Estimates, from a fitted model

Columns: ML-estimated thermal conductivity [W/m·K]; ML-estimated hardness [gigapascals]; ML-estimated volume modulus [GPa]; ML-estimated Young's modulus [GPa]
K2O6TeZr [R3, rhombohedral], 5.4 7.5 140 226
NiS2O7 [P-1, triclinic], 4.26 4.53 46 79
Al0.91B0.09N, 14.9 18.6 220 323
Sr4Se3S, 5.4 1.87 49 75
YAlF6, 5.4 4.21 67 115
CaVP, 5.8 5.3 74 117
Ba0.8Sr0.2F2, 3.14 1.48 60 69
KCa10Sr2S14Sb, 2.16 2.82 55 80
Ca2Pt(NCl)2, 3.34 2.81 53 65
KNb2H3Cl6O4, 1.12 1.50 17 25.1
Nb3ClO4, 5.1 9.6 120 163
BaSnTe3, 0.439 1.29 26 32.1
Er2Ti2S7, 0.94 3.33 80 98
Mg3Ga2Ge3O12, 4.32 12.8 150 199
Ca0.2Mg0.8O, 11.3 8.4 150 259
CuBiSeBr2, 0.69 0.87 32 35.8
Zr1.12Pt0.98Sb0.81As0.09, 3.10 6.0 150 142
Pb0.43Sn0.57O [Pnma, orthorhombic], 2.46 2.03 31 57
AlP0.9V0.1SSe3, 1.76 2.54 23 31.4
BeSnAs2, 11.1 6.0 70 103
Ba3Lu2Te6, 0.90 1.67 34 46.7
Mn0.291Cd0.679Fe0.02Mg0.005CO3, 2.77 2.86 100 89
EuCu0.97K0.03As, 2.88 3.84 61 95
ZnSnSe3, 1.64 1.86 32 41.1
LiHo0.9Er0.1O2 [P2_1/c, monoclinic], 3.12 5.4 110 146
NdAsTe, 1.59 3.15 70 94
Co2BiSe2, 4.66 3.04 65 83
GeAsSe3 [C2/m], 1.61 1.10 25 33.9
Cs0.03Rb0.97F [Fm-3m], 1.70 0.336 28 33.6
SiRu4O4, 9.3 13.1 240 227
Hg0.05Zn0.95Te, 4.47 1.17 49 59
Ag2YLuF8, 1.21 2.26 80 74